Neither calculated nor measured, every value below is a machine-learned model's estimate of what the named method would find. Some random noise has been added.

The estimated HSE06 hybrid DFT value of the association energy (positive if bound) for neutral defects for the complex formed by an interstitial Mn atom and an interstitial Mo atom (Mn(i)–Mo(i)) in zinc-blende aluminium arsenide is 1.0 eV.
What does estimated HSE06 hybrid DFT give for the pair binding energy for neutral pair from neutral constituents (positive means attraction) of a pair made of hafnium in an interstitial position and a palladium-on-zinc substitution in cubic ZnS? 3.7 eV.
In the case of the S(i)–Pd(i) center in Si, the binding energy (positive if they attract) (between neutral defects) from estimated HSE06 hybrid DFT is 0.7 eV.
As for a pair made of an O vacancy and a Mn dopant on a Ti site in anatase titanium(IV) oxide, the association energy for neutral defects (positive means attraction) with estimated HSE06 hybrid DFT comes out at 2.17 eV.
For a system consisting of one W atom in an interstitial position added to the dopant-decorated vacancy Si4V in diamond-cubic Ge (remark: all defects neutral), the estimated HSE06 hybrid DFT incremental interstitial binding energy is 4.3 eV.
Q: What is the estimated r2SCAN meta-GGA interface segregation energy (referenced to the dopant inside the semiconductor, negative if the best interface site attracts it) for N on the Si sublattice at an interface site in the NiGe/Si (111) stack (remark: an idealized interface)? A: -1.6 eV.
Estimated r2SCAN meta-GGA puts the relaxed work of separation for a layer of Al3Sc (111) on a substrate of TiSi2 (001) (C49 type) with 0.95 ML of Cl sandwiched between them (remark: not checked against measurements) at 0.1 J m⁻².
The complex binding energy for neutral defects (energy cost of separating the pair) that estimated HSE06 hybrid DFT assigns to Ta on Si's site next to interstitial Cr in diamond cubic Si (Fd-3m) is about 1.38 eV.
Entry for Ni at an interstitial site at the Si (001) face beneath a layer of a-Al2O3 (remark: an idealized interface; a learned potential made the glass): estimated r2SCAN meta-GGA energy of segregation (dopant at the optimal interface site minus dopant in the semiconductor) = about -0.37 eV.
The estimated HSE06 hybrid DFT data give the complex binding energy (energy released on pairing) for neutral pair from neutral constituents for the Re-Ca pair (Re_In–Ca_In) in InP as about 0.7 eV.
